Within ML-r²SCAN+rVV10 with HSE06 band edges, a S interstitial (S_i) in HfHgS3 [#62] (growth conditions giving the lowest defect formation energy) (remark: further charges may be stable) is found to have a formation energy (EF = Eg/2) of 1.2 eV. A Ca interstitial (Ca_i) in Ca3SnO [#221] (growth conditions giving the lowest defect formation energy) was studied in ML-r²SCAN with HSE06 band edges (remark: further charges may be stable), where its formation energy (EF = Eg/2) equals 5.1 eV. Within an ML model of the study of a defect (r²SCAN, against HSE06's band edges), interstitial H in SnGe2Si [I-42d] (remark: further charges may be stable) is found to have a defect formation energy for a midgap Fermi level, minimized over the allowed atomic chemical potentials of 1.9 eV. A Sr-for-Ag substitution (Sr_Ag) in AgGeNbO5 [#15] (growth conditions giving the lowest defect formation energy) was studied in ML-r²SCAN with HSE06 band edges (remark: further charges may be stable), where its formation energy (EF = Eg/2) equals 0.4 eV. Within ML-r²SCAN with HSE06 band edges, a Te-site vacancy (V_Te) in In2SiTe6 [#15] (growth conditions giving the lowest defect formation energy) (remark: further charges may be stable) is found to have a formation energy (EF = Eg/2) of 0.9 eV. Within ML-r²SCAN with HSE06 band edges, a Br-site vacancy (V_Br) in Rb7O2Br3 [#2] (growth conditions giving the lowest defect formation energy) (remark: further charges may be stable) is found to have a formation energy (EF = Eg/2) of 0.2 eV. Within ML-r²SCAN with HSE06 band edges, H on O's site in LaTa3O9 [Pnma] (in the growth that favours it most) (remark: further charges may be stable) is found to have a formation energy (EF = Eg/2) of -0.7 eV. Be on Al's site in CaAl2O4 [P21/m] (in the growth that favours it most) was studied in ML-r²SCAN with HSE06 band edges (remark: further charges may be stable), where its formation energy (EF = Eg/2) equals 0.5 eV. Within ML-r²SCAN with HSE06 band edges, a C-for-O substitution (C_O) in GeSi2O6 [#15] (growth conditions giving the lowest defect formation energy) (remark: further charges may be stable) is found to have a formation energy (EF = Eg/2) of 4.7 eV. A F-for-O substitution (F_O) in lanthanum gallate (LaGaO3) [#62] (growth conditions giving the lowest defect formation energy) was studied in ML-r²SCAN with HSE06 band edges (remark: further charges may be stable), where its formation energy (EF = Eg/2) equals 0.1 eV. A Pd-for-Lu substitution (Pd_Lu) in LuBiO3 [#15] (growth conditions giving the lowest defect formation energy) was studied in ML-r²SCAN with HSE06 band edges (remark: further charges may be stable), where its formation energy (EF = Eg/2) equals 1.1 eV. An As-for-Ge substitution (As_Ge) in La4GeC7 [#9] (growth conditions giving the lowest defect formation energy) was studied in ML-r²SCAN with HSE06 band edges (remark: further charges may be stable), where its formation energy (EF = Eg/2) equals 0.0 eV. Within an ML model of the study of a defect (r²SCAN+rVV10, against HSE06's band edges, with one trapped carrier's self-interaction removed), an Ag-for-Zn substitution (Ag_Zn) in ordered Hg0.25Zn0.75Se [#31] (remark: further charges may be stable) is found to have a defect formation energy for a midgap Fermi level, minimized over the allowed atomic chemical potentials of 0.4 eV. Within ML-r²SCAN with HSE06 band edges, La vacancy in La3ScSe6 [R-3] (in the growth that favours it most) (remark: further charges may be stable) is found to have a formation energy (EF = Eg/2) of 1.5 eV. An In-for-Si substitution (In_Si) in Al2SiO5 [#2] (growth conditions giving the lowest defect formation energy) was studied in ML-r²SCAN with HSE06 band edges (remark: further charges may be stable), where its formation energy (EF = Eg/2) equals 2.0 eV. Within ML-r²SCAN with HSE06 band edges, a Mg-for-Cu substitution (Mg_Cu) in Tc2CuGeO6 [#225] (growth conditions giving the lowest defect formation energy) (remark: further charges may be stable) is found to have a formation energy (EF = Eg/2) of 0.8 eV. An O-site vacancy (V_O) in NbPO4 [#33] (growth conditions giving the lowest defect formation energy) was studied in ML-r²SCAN with HSE06 band edges (remark: further charges may be stable), where its formation energy (EF = Eg/2) equals 1.7 eV. Within ML-r²SCAN with HSE06 band edges, a Fe-for-Zn substitution (Fe_Zn) in K2Zn(H2P2O7)2·2H2O [#2] (growth conditions giving the lowest defect formation energy) (remark: further charges may be stable) is found to have a formation energy (EF = Eg/2) of 0.4 eV. Within ML-r²SCAN with HSE06 band edges, an Ir-for-Hf substitution (Ir_Hf) in alpha-BaHf(PO4)2 (growth conditions giving the lowest defect formation energy) (remark: further charges may be stable) is found to have a formation energy (EF = Eg/2) of 0.7 eV. Zn on the Ag site (Zn_Ag) in AgZn2GaTe4 [#121] (growth conditions giving the lowest defect formation energy) was studied in ML-r²SCAN+rVV10 with HSE06 band edges (remark: further charges may be stable), where its formation energy (EF = Eg/2) equals 0.4 eV. Within ML-r²SCAN+rVV10 with HSE06 band edges, a Zn-for-Sc substitution (Zn_Sc) in HgScAsSe [#160] (growth conditions giving the lowest defect formation energy) (remark: further charges may be stable) is found to have a formation energy (EF = Eg/2) of 0.6 eV. Within ML-r²SCAN with HSE06 band edges, a Cu-site vacancy (V_Cu) in CuZnGaSe3 [#8] (growth conditions giving the lowest defect formation energy) (remark: further charges may be stable) is found to have a formation energy (EF = Eg/2) of -0.1 eV. A vanadium-for-Sb substitution in Ca3Y2Sb4 [#76] (growth conditions giving the lowest defect formation energy) was studied in ML-r²SCAN+rVV10 with HSE06 band edges (remark: further charges may be stable), where its formation energy (EF = Eg/2) equals 2.0 eV. Interstitial C in Ba3Lu2O6 [I4/mmm] was studied in an ML model of the study of a defect (r²SCAN, against HSE06's band edges) (remark: further charges may be stable), where its defect formation energy for a midgap Fermi level, minimized over the allowed atomic chemical potentials equals 2.8 eV.